| Formula | Method | Remark | Electron barrier from the first layer into the second [eV] |
|---|---|---|---|
| SrTiO3/BiSc0.75Al0.25O3 grown on SrZrO3(001) | an ML model of a dielectric-dependent hybrid + SOC | this method failed a lab check | 0.43 |
| β-Ga1.25Al0.75O3/β-Al0.25In0.25Ga1.5O3 grown on β-Al1.5Ga0.5O3(−201) | an ML model of a dielectric-dependent hybrid + SOC | this method failed a lab check | -0.61 |
| LaLu0.25Al0.75O3/AgNbO3 grown on KNbO3(001) | an ML model of a dielectric-dependent hybrid + SOC | this method failed a lab check | -3.23 |
| PbHf0.75Ge0.25O3/AgTaO3 on LSAT(001) | an ML model of a dielectric-dependent hybrid + SOC | this method failed a lab check | -0.10 |
| Sr0.5Pb0.5Zr0.75Hf0.25O3/SrZrO3 grown on LaScO3(001) | an ML model of a dielectric-dependent hybrid + SOC | this method failed a lab check | 0.44 |
| Na0.5K0.5TaO3/CaHfO3 grown on KTaO3(001) | an ML model of a dielectric-dependent hybrid + SOC | this method failed a lab check | 2.62 |
| β-Ga1.75In0.25O3/β-AlGa0.75In0.25O3 grown on β-Al2Se3(010) | an ML model of a dielectric-dependent hybrid + SOC | this method failed a lab check | 0.79 |
| SrSnO3/CaSnO3 grown on NdScO3(001) | an ML model of a dielectric-dependent hybrid + SOC | this method failed a lab check | 0.23 |
| Sr0.5Ba0.5HfO3/PbHfO3 grown on KNb0.5Sb0.5O3(001) | an ML model of a dielectric-dependent hybrid + SOC | this method failed a lab check | -1.67 |
| β-AlIn0.25Ga0.75O3/β-Al1.25In0.25Ga0.5O3 on β-Ga2O3(010) | an ML model of a dielectric-dependent hybrid + SOC | this method failed a lab check | 0.13 |
| YInO3/BaTiO3 grown on SrTiO3(001) | an ML model of a dielectric-dependent hybrid + SOC | this method failed a lab check | -1.64 |
| β-Ga0.75Al1.25O3/β-Al1.5In0.25Ga0.25O3 grown on β-Ga2O3(001) | an ML model of a dielectric-dependent hybrid + SOC | this method failed a lab check | -0.22 |
| AgNb0.25Ta0.75O3/KNb0.5Ta0.5O3 grown on Ba0.5Ca0.5Hf0.5Ti0.5O3(001) | an ML model of a dielectric-dependent hybrid + SOC | this method failed a lab check | -0.18 |
| Pb0.5Sr0.5HfO3/Ag0.5K0.5NbO3 grown on BaSn0.5Ge0.5O3(001) | an ML model of a dielectric-dependent hybrid + SOC | this method failed a lab check | -1.92 |
| Pb0.5Ca0.5TiO3/YIn0.75Al0.25O3 grown on Ba0.5Sr0.5TiO3(001) | an ML model of a dielectric-dependent hybrid + SOC | this method failed a lab check | 1.80 |
| PbTiO3/PbSnO3 grown on GdScO3(001) | an ML model of a dielectric-dependent hybrid + SOC | this method failed a lab check | 0.21 |
| β-Al1.5In0.5O3/β-Al0.5In0.5GaO3 on β-Al0.75Ga1.25O3(010) | an ML model of a dielectric-dependent hybrid + SOC | this method failed a lab check | -0.95 |
| YScO3/NaNbO3 grown on KTa0.75Nb0.25O3(001) | an ML model of a dielectric-dependent hybrid + SOC | this method failed a lab check | -3.29 |
| LaScO3/PbTiO3 on SrTiO3(001) | an ML model of a dielectric-dependent hybrid + SOC | this method failed a lab check | -2.82 |
| AgNbO3/Ca0.5Sr0.5HfO3 grown on K0.5Ag0.5NbO3(001) | an ML model of a dielectric-dependent hybrid + SOC | this method failed a lab check | 3.04 |
| AgTaO3/Ba0.5Pb0.5Hf0.5Ti0.5O3 on LaScO3(001) | an ML model of a dielectric-dependent hybrid + SOC | this method failed a lab check | 0.38 |
| NaSbO3/K0.5Na0.5Nb0.5Sb0.5O3 grown on BaTiO3(001) | an ML model of a dielectric-dependent hybrid + SOC | this method failed a lab check | 1.83 |
| β-Al0.75In0.25GaO3/β-Al0.5Ga1.5O3 on β-Al0.25In0.25Ga1.5O3(010) | an ML model of a dielectric-dependent hybrid + SOC | this method failed a lab check | -0.06 |
| PbSn0.75Hf0.25O3/CaSnO3 grown on KTa0.25Nb0.75O3(001) | an ML model of a dielectric-dependent hybrid + SOC | this method failed a lab check | 0.27 |